Rh₃NiP₂ (space group P6₃/mcm)
functional: ML-DFT-r2SCAN
plasma frequency: 3.7 eV

Ti₂MgAl₃ (space group P6₃/mmc)
functional: ML-DFT-r2SCAN
plasma frequency: 2.6 eV

Y₂MnFeSi₂ (space group P4̄m2)
functional: ML-DFT-r2SCAN
plasma frequency: 1.8 eV

RhHfTe₄ (space group C2/m)
functional: ML-r²SCAN+rVV10
plasma frequency: 2.9 eV

MoAl₅ (space group P321)
functional: ML-DFT-r2SCAN
plasma frequency: 3.6 eV

Ta₂Nb₄SiNi₄Sn (space group P3m1)
functional: ML-DFT-r2SCAN
plasma frequency: 1.9 eV

Zn₅Ni₅Pd₂Pt₁₂ (space group C2/m)
functional: ML-DFT-r2SCAN
plasma frequency: 4.0 eV

Sc₆Al₅ZnRh (space group Cmmm)
functional: ML-DFT-r2SCAN
plasma frequency: 2.8 eV

Sn₅In₂ (space group C2/c)
functional: ML-DFT-r2SCAN
plasma frequency: 6.3 eV

Sc₆PdIn₅ (space group Cmmm)
functional: ML-DFT-r2SCAN
plasma frequency: 2.8 eV

Ca₃SnTe₃Pt₂Au₂ (space group Cm)
functional: ML-DFT-r2SCAN
plasma frequency: 2.5 eV

Sc₂Pt₉Bi (space group P4/mmm)
functional: ML-DFT-r2SCAN
plasma frequency: 2.7 eV